{"compound": "Ge3 Ho1 Rh1", "space_group": "Cmmm", "method": "ML-r2SCAN meta-GGA", "intrinsic resistivity at 300 K [μΩ-cm]": 45.3}